Estimates for ideal, clean interfaces

Crystal; Theory; Remark; Work of separation W_sep [J/m2]
Ni(001) in contact with B-terminated aluminium diboride-structured VB2(0001); ML-estimated r2SCAN+rVV10; this method has passed no lab check, and failed one on pairs that react; 5.2
I4/mcm Nb5Si3(101) on Fm-3m KCl(110); ML-estimated r2SCAN+rVV10; this method failed a lab check: work of separation; 0.7
Fm-3m Co2FeAl(111) on I4/mmm Pt2Si(112); ML-estimated r2SCAN+rVV10; -; 3.5
Pbam Ru5Si3(100) on Cmce FeSi2(010); ML-estimated r2SCAN+rVV10; this method failed a lab check: work of separation; 4.2
hexagonal Re(0001) on top of cubic Ca3SnO(110); ML-estimated r2SCAN+rVV10; this method failed a lab check: work of separation; 1.6
orthorhombic HfGe2(010) on top of cubic Sr3SnO(100); ML-estimated r2SCAN+rVV10; -; 2
Im-3m Mo(110) on Fm-3m LaMg3(111); ML-estimated r2SCAN+rVV10; -; 2.7
tetragonal RuO2(100) on top of SnSe(100) [Pnma]; ML-estimated r2SCAN+rVV10; this method failed a lab check: work of separation; 0.9
cubic LiCl(100) on top of orthorhombic NdScO3(101); ML-estimated r2SCAN+rVV10; -; 0.9
P63/mmc NiSb(0001) on Pnma IrGe(001); ML-estimated r2SCAN+rVV10; -; 3
orthorhombic Ta5B6(010) on top of tetragonal TaTe4(100); ML-estimated r2SCAN+rVV10; -; 2.3
Fm-3m AgBr(110) on I-42d CdSiAs2(101); ML-estimated r2SCAN+rVV10; -; 0.7
R-3m MoB2(10-14) on I4/mcm Ta2Si(101); ML-estimated r2SCAN+rVV10; -; 4.3
cubic NaCl(110) on top of hexagonal CaIn2P2(10-10); ML-estimated r2SCAN+rVV10; -; 0.4
monoclinic TaTe2(20-1) on top of orthorhombic FeAl6(001); ML-estimated r2SCAN+rVV10; -; 0.9
AgMg(110) in contact with spinel-structured ZnGa2O4(001); ML-estimated r2SCAN+rVV10; this method failed a lab check: a work of adhesion's change between two substrates; 1.3
hexagonal Re(10-10) on top of tetragonal AgGaSe2(101); ML-estimated r2SCAN+rVV10; this method failed a lab check: work of separation; 2.3
Fd-3m LuIr2(110) on Pm-3m LuMg(110); ML-estimated r2SCAN+rVV10; -; 4.1
Ba(110) in contact with orthorhombic perovskite-structured YAlO3(001); ML-estimated r2SCAN+rVV10; this method failed a lab check: a work of adhesion's change between two substrates; 0.9
P21/c Bi2O3(010) on Fdd2 PdF4(100); ML-estimated r2SCAN+rVV10; -; 1.5
Pnma PtGe(001) on Pnma Cr3C2(001); ML-estimated r2SCAN+rVV10; -; 3
tetragonal LaOF(100) on top of tetragonal SrMoO4(001); ML-estimated r2SCAN+rVV10; -; 0.6
trigonal TiTe2(0001) on top of cubic RuAl(111); ML-estimated r2SCAN+rVV10; -; 2
rhombohedral LaCuO3(10-14) on top of hexagonal Co(0001); ML-estimated r2SCAN+rVV10; -; 2.9